Machine-learning estimates, not calculations

orthorhombic AlGaN2 (010) [wurtzite (10-10)] deposited on monoclinic LiTa3O8 (010) was studied in surrogate r2SCAN+rVV10, where its work of separation (WoS) equals 1.99 J/m^2.
Within surrogate r2SCAN+rVV10, cubic Nb (111) deposited on cubic YPd3 (110) is found to have a work of separation (WoS) of 4.22 J/m^2.
Within surrogate r2SCAN+rVV10, cubic AlAs (111)B deposited on tetragonal CdAs2 (100) is found to have a work of separation (WoS) of 1.21 J/m^2.
Im-3m Na(111) on P63/mmc NiSb(10-10) was studied in surrogate r2SCAN+rVV10, where its work of separation (WoS) equals 1.42 J/m^2.
Within surrogate r2SCAN+rVV10, Fd-3m ScNi2(110) on I4/mcm Hf2Si(211) is found to have a work of separation (WoS) of 4.03 J/m^2.
cubic CsAu (110) deposited on orthorhombic GdAlO3 (100) was studied in surrogate r2SCAN+rVV10, where its work of separation (WoS) equals 0.44 J/m^2.
Within surrogate r2SCAN+rVV10, orthorhombic SrBi2Ta2O9 (100) deposited on cubic ZnSe (100) is found to have a work of separation (WoS) of 1.3 J/m^2.
cubic Na2O (110) deposited on tetragonal CuGaS2 (110) was studied in surrogate r2SCAN+rVV10, where its work of separation (WoS) equals 1.49 J/m^2.
Within surrogate r2SCAN+rVV10, P-3m1 MgAl2C2(10-11) on F-43m GaP(110) is found to have a work of separation (WoS) of 0.78 J/m^2.
tetragonal Sr2TiO4 (110) deposited on tetragonal Cu2ZnGeSe4 (101) was studied in surrogate r2SCAN+rVV10, where its work of separation (WoS) equals 1.19 J/m^2.
Within surrogate r2SCAN+rVV10, cubic Co (111) deposited on tetragonal MoO2 (001) is found to have a work of separation (WoS) of 2.16 J/m^2.
Within surrogate r2SCAN+rVV10, cubic LuNiSb (110) deposited on trigonal Si3N4 (10-10) is found to have a work of separation (WoS) of 2.21 J/m^2.
Within surrogate r2SCAN+rVV10, Pa-3 ZnSe2(110) on P21/m HfS3(001) is found to have a work of separation (WoS) of 0.27 J/m^2.
Within surrogate r2SCAN+rVV10, a film of Au (111) on Pb-ended PbTiO3 (100) (remark: this method failed a lab check: a work of adhesion's change between two substrates) is found to have an interfacial cleavage energy of 0.73 J/m^2.
Pm-3n Nb3Pt(111) on P63/mmc C(0001) was studied in surrogate r2SCAN+rVV10, where its work of separation (WoS) equals 1.14 J/m^2.
hexagonal Ti3SiC2 (0001) deposited on orthorhombic CaPtO3 (110) was studied in surrogate r2SCAN+rVV10 (remark: this method failed a lab check: work of separation), where its work of separation (WoS) equals 7.3 J/m^2.